Formula; Space group; Case; Functional; Remark; Result
amorphous SiO2/HfO2 interface modified by an oxide layer of 75 at.% Ac and 25 at.% V on a cation basis; -; -; ML-DFT (r2SCAN); "a learned potential made the glass; this method failed a lab check; the HfO2 is largely crystalline"; ΔV_th -0.51 V
CaMg2Bi2; P-3m1; oxygen incorporated on the bismuth sublattice; ML-r2SCAN+rVV10 with HSE06 band edges; further charges may be stable; transition level ε(-/0) measured from the VBM 0.8 eV
BaGe0.25Ti0.75O3/Ba0.5Pb0.5Zr0.5Sn0.5O3 heterojunction, pseudomorphic on SrTiO3(001); -; -; an ML model of a dielectric-dependent hybrid with spin–orbit coupling; this method failed a lab check; ΔE_v (BaTi0.75Ge0.25O3 relative to Ba0.5Pb0.5Zr0.5Sn0.5O3) -0.3 eV
amorphous Si10Sb5Se28S57 (at.%); -; -; ML-hybrid DFT (HSE06); a learned potential made the glass; predicted electronic band gap ignoring tail states 2.6 eV
Fm-3m Na2O(111) on top of R-3m RbHoO2(10-14); -; -; ML-r2SCAN+rVV10 with HSE06 band edges; 4f levels left out; ΔE_v (Na2O relative to RbHoO2) 0.4 eV
Sr2ZrO4; Pbam; oxygen vacancy (V(O)) diffusion, ion charge: -2, path: the easiest; ML-r2SCAN on a learned potential's paths; -; activation energy for migration 0.7 eV
KCu2VS4; P63; -; ML-hybrid DFT (HSE06); -; ε_inf 5.2
amorphous (Al2O3)0.57(TiO2)0.347(Nb2O5)0.083; -; -; ML-r2SCAN+rVV10; a learned potential made the glass; mass per unit volume 3.6 g/cm3
SrCu2F8; C2/m; -; ML-r2SCAN and HSE06; -; low-frequency dielectric constant 7
Ba12Sr2Hf2AuO19; P63mc; temperature: 300; ML-DFT (r2SCAN); -; isotopically pure average lattice thermal conductivity at 300 K (r2SCAN, BTE) 1.2 W/(m·K)
KGdMgTe3; Cmcm; -; ML-r2SCAN+rVV10; -; valence-band hole effective mass 0.7 m_0
Ba6RhN2; C2/m; -; ML-DFT-PBEsol; -; resistivity ρ at 300 K 71 μΩ·cm